Throughout this document, values are a machine-learned model's estimates of what the named functional would produce, not calculations or measurements. Some random noise has been added.

The short answer is that the ML-predicted r2SCAN segregation energy (negative when the best interface site is more stable than a site inside the semiconductor) for one Cu atom in an interstitial position at an interface site in the Y2O3/Si(001) stack (remark: an idealized interface; a learned potential made the glass) is -0.1 eV.
The ML-predicted r2SCAN data give the best-site segregation energy for Lu0.8Nb0.2O1.7 on Ge(001) with an extra Au atom between lattice sites at the interface (remark: an idealized interface; a learned potential made the glass) as about -0.9 eV.
ML-predicted r2SCAN | Y0.8Ta0.2O1.7 on SiGe3(001) with the W interstitial at the interface (remark: an idealized interface; a learned potential made the glass) | bulk-to-interface transfer energy (dopant energy at the best interface site minus that in the semiconductor) | -0.4 eV
Our ML-predicted r2SCAN estimate of the segregation energy (best interface site versus semiconductor bulk, negative values favour pile-up) for the Tm (hcp)/SiGe(001) heterointerface hosting Be substituting for Si (remark: an idealized interface) is -1.0 eV.
With the ML-predicted r2SCAN functional, the segregation energy (minimum dopant energy over interface sites minus its energy within the semiconductor) for the HfO2/Ge(001) heterointerface hosting substitutional Al on the Ge site (remark: an idealized interface; a learned potential made the glass) works out to -1.8 eV.
The predicted segregation energy (minimum dopant energy over interface sites minus its energy within the semiconductor) for an interface between Mg and SiGe(110) containing a single Co interstitial (remark: an idealized interface), using ML-predicted r2SCAN, is -1.57 eV.
